Machine-learning estimates, not calculations

We ran estimated HSE06 on the first-neighbour pair formed by an interstitial Ni atom and the Se-on-C substitution in C [Fd-3m] (remark: shallow levels aren't counted) and found that its E(+1/0) − E_VBM is 2.99 eV.
We ran ML-predicted HSE06 on a complex of a N_O substitution and S at an O site in rutile SnO2 [P42/mnm] (remark: shallow levels aren't counted) and found that its transition level above valence band (+3/+2) is 1.41 eV.